None of the values below was calculated or measured; each is a machine-learned estimate of what the named method would yield. Some random noise has been added.

The segregation energy (final minus initial energy as the dopant leaves the semiconductor interior for the best interface site) obtained with ML-estimated r2SCAN for an extra Cr atom between lattice sites at the plane of contact between AuGa and SiGe(001) (remark: an idealized interface) is -0.7 eV.
Modelling one C atom in place of a host Ge atom placed at the Pd₂Si-on-Ge(111) interface (remark: an idealized interface) with ML-estimated r2SCAN, one finds that the interface segregation energy is about -0.52 eV.
For the interface segregation energy of one Zn atom in place of a host Si atom at an interface site in the Nb₃Ga₂/Si(110) stack (remark: an idealized interface), ML-estimated r2SCAN yields about -1.8 eV.
For the minimum segregation energy (interface minus semiconductor interior, at the most favourable site) of As on a host lattice site at the junction of a-Al₀.₈Y₀.₂O₁.₅ and Ge(001) (remark: an idealized interface; a learned potential made the glass), ML-estimated r2SCAN yields about -0.4 eV.
Our ML-estimated r2SCAN estimate of the interface segregation energy for interstitial H at an interface site in the a-La₂O₃/Si(001) stack (remark: an idealized interface; a learned potential made the glass) is about -0.5 eV.
Density functional theory with ML-estimated r2SCAN puts the segregation energy (best interface site versus semiconductor bulk, negative values favour pile-up) for C on a host lattice site at the plane of contact between Sb (arsenic type) and Si(001) (remark: an idealized interface) at about 0.0 eV.
Q: What is the ML-estimated r2SCAN dopant segregation energy (best interface site relative to the semiconductor interior, negative if the interface is preferred) for an extra W atom between lattice sites at an interface site in the Ti₅Sn₃/Si(001) stack (remark: an idealized interface)? A: -3.7 eV.
This section concerns a single vanadium interstitial located at the Ge(001)/Rh (fcc) boundary (remark: an idealized interface), whose interface segregation energy (lowest-energy interface site minus semiconductor bulk site) in ML-estimated r2SCAN is about -3.2 eV.
Within ML-estimated r2SCAN, the bulk-to-interface segregation energy for Cu at an interstitial site located at the Si(111)/V₄As₃ boundary (remark: an idealized interface) comes to -1.3 eV.
Checked the ML-estimated r2SCAN segregation energy (minimum dopant energy over interface sites minus its energy within the semiconductor) for the B interstitial in the interfacial region of Lu (hcp)/SiGe(110) (remark: an idealized interface) and got -3.9 eV.
Turning to Fe at an interstitial site sitting between the a-HfTiO₄ film and the Si(001) surface (remark: an idealized interface; a learned potential made the glass), the ML-estimated r2SCAN dopant segregation energy (best interface site relative to the semiconductor interior, negative if the interface is preferred) amounts to -0.2 eV.
For the segregation energy (best interface site versus semiconductor bulk, negative values favour pile-up) for an interstitial Ti atom at the interface of Ge(001) with an overlayer of ZrGe (remark: an idealized interface), the ML-estimated r2SCAN value is -2.41 eV.
This section concerns the Ta_i defect at an interface site in the Yb/Si(111) stack (remark: an idealized interface), whose segregation energy (negative when the best interface site is more stable than a site inside the semiconductor) in ML-estimated r2SCAN is -1.32 eV.
The entry for interstitial Cl at the interface that Si(001) forms with a-Sc₀.₉Hf₀.₁O₁.₅₅ (remark: an idealized interface; a learned potential made the glass) records the ML-estimated r2SCAN segregation energy (dopant energy at the best interface site minus that inside the semiconductor) as -6.33 eV.
